Rough figures, taken from calculations and perturbed at random

Within approximate r²SCAN, Fe$_{i}$ diffusion in diamond-cubic Ge (charge state 0, unpaired electrons: 2) (remark: The search reached its limit of time before it had tried every likely hop, so a lower path is likelier than usual; By the program's test, r2SCAN's top is a crossing of two electronic states, and not a smooth saddle) is found to have a migration barrier (in all three dimensions) of 0.14 eV.
Diffusion of the F$_{O}$-V$_{O}$ complex in rock-salt MgO (charge state +1) was studied in approximate HSE06 (remark: At the highest saddle the closed shell isn't the lowest electronic state), where its migration barrier (in all three dimensions) equals 4.34 eV.
Ta$_{i}$ diffusion in zinc-blende SeZn (charge state +2, unpaired electrons: 3) was studied in approximate r²SCAN (remark: If the spin changes on the way, to 1 unpaired electrons, the barrier in r2SCAN could be as low as 1.30 eV), where its migration barrier (in all three dimensions) equals 1.57 eV.
W$_{i}$ diffusion in wurtzite GaN (charge state +3, unpaired electrons: 1) was studied in approximate HSE06, where its migration barrier (within the (0 0 1) plane) equals 1.02 eV.
Within approximate r²SCAN, Br migration by the interstitial mechanism in ZnS (F-43m) (zinc-blende, charge +1) is found to have a migration barrier (in all three dimensions) of 1.32 eV.
Within approximate HSE06, diffusion of the N$_{O}$-V$_{O}$ complex in garnet Al$_5$O$_{12}$Y$_3$ (charge state -1) (remark: At the highest saddle the closed shell isn't the lowest electronic state) is found to have a migration barrier (along [1 -1 -1]) of 3.39 eV.
Within approximate HSE06, Pt$_{i}$ diffusion in orthorhombic F$_3$Y (charge state +2) is found to have a migration barrier (along [0 1 0]) of 0.93 eV.
Ge$_{i}$ diffusion in 4H-CSi (charge state +2) was studied in approximate r²SCAN, where its migration barrier (within the (0 0 1) plane) equals 2.56 eV.
Mg$_{i}$ diffusion in zinc-blende InP (charge state +2) was studied in approximate r²SCAN, where its migration barrier (in all three dimensions) equals 1.04 eV.
C$_{i}$ diffusion in bixbyite O$_3$Y$_2$ (charge state +4) was studied in approximate r²SCAN, where its migration barrier (in all three dimensions) equals 1.74 eV.
Within approximate r²SCAN, diffusion of the Cr$_{Rh}$-V$_{Rh}$ complex in fcc Rh is found to have a migration barrier (in all three dimensions) of 1.56 eV.